Crystal & Symmetry & Theory & High-frequency dielectric constant \\
\hline
La3Mn8Cu2Si6Bi3O40 & P21 & ML-hybrid DFT (HSE06) & 4.7 \\
La4Ga6O15 & Ima2 & ML-DFT (r2SCAN) & 3.9 \\